Estimates, from a fitted model

Columns: ML-estimated energy gap [eV]; ML-estimated formation enthalpy [eV/at.]; ML-estimated thermal conductivity k [W/m·K]
La₄Mg₅Ti₄O₂₂: 3.61 -3.37 2.83
Nb₀.₃Ir₀.₇S₂: 1.38 -0.69 10.7
Rb₂In₂GeSe₆: 2.24 -0.88 0.67
Ba₃Ta₂CuO₉: 2.76 -3.04 2.54
La₀.₉Y₀.₁H₃: 2.02 -0.61 3.50
Al₀.₅₂Ga₀.₄₈Sb₀.₄₄As₀.₅₆: 1.42 -0.38 9.7
orthorhombic LiNiPSe₄ [Ama2, No. 40]: 1.20 -0.50 2.06
DyCl0.75Br2.25: 5.01 -2.28 0.99
Er₂Re₂O₇: 0.83 -2.72 3.33
ordered MgTe₀.₈S₀.₂: 3.36 -1.18 3.11
CsCdCl₂.₇Br₀.₃: 4.74 -1.79 0.84
Ba0.96Fe0.04O: 3.26 -2.80 1.50
K₂SrTa₁.₉Nb₀.₁O₇: 3.74 -3.00 1.99
CdHg₄C₆S₆Cl₄N₆: 3.35 -0.04 0.86
K5SiBi3: 0.41 -0.45 0.84
Zr₀.₈₇Cd₀.₁₃O₂: 4.98 -3.55 2.91
Br₀.₆Cl₀.₄Cs: 7.25 -2.18 0.70
Mn₁.₀₂S₀.₈Se₀.₂: 2.90 -0.97 2.64
Mg₂Al₂Te₂S₃: 3.29 -1.28 2.79
Y1.8Er0.2Se3: 1.87 -2.11 1.38
MnFeBiTeO₇: 1.84 -1.52 2.46
Fe₁.₉₅Ni₀.₀₅O₃: 2.14 -1.70 9.5
Sr0.08Cd0.92OF0.06: 2.82 -1.50 2.75
In8S1.6Te13.4: 0.99 -0.36 0.56